Note: every value here is a machine-learned estimate of the named method's result; none was calculated or measured. Some random noise has been added.

If you need the Eb (neutral defects, energy released on pairing) for a Fe interstitial adjacent to an Al interstitial in cassiterite (stannic oxide), ML-HSE06 gives -0.9 eV.
In ML-r2SCAN+rVV10, the relaxed film-substrate work of separation associated with the Au(001)/ScB2(10-11) (aluminium diboride type) stack with O at a dose of 4.3e14 cm^-2 between the layers (remark: this method has passed no lab check, and failed one on pairs that react) is about 1.72 J m-2.
If you need the pairing energy (neutral defects, > 0 is attractive) for the complex formed by a Ni interstitial defect and a Ni interstitial defect (Ni_i–Ni_i) in diamond-cubic Ge, ML-HSE06 gives about 0.9 eV.
Density functional theory with ML-HSE06 puts the binding energy (neutral pair from neutral constituents, isolated defects minus complex) for v_{Si}-Al_{Si} in zircon-type ZrSiO4 at about -0.2 eV.
